Rough figures, taken from calculations and perturbed at random

Formula, Space group, Case, Method, Result
4H-SiC, -, C_Si-H_i complex, approximate HSE06, "0/-1 level, VBM-referenced 2.96 eV"
HfO2, P21/c, "interstitial Mo atom with charge +2, monoclinic, unpaired electrons: 2", approximate HSE06, migration energy (along [1 0 1]) 2.46 eV
α-Al2O3, R-3c, nearest-neighbor pair of Zr on the Al site and a Cl_O substitution, approximate HSE06, transition level above valence band (+2/+1) 5.6 eV
diamond cubic Si, -, single Co interstitial next to the B-on-Si substitution, approximate HSE06, binding energy with pair and constituents neutral 1.56 eV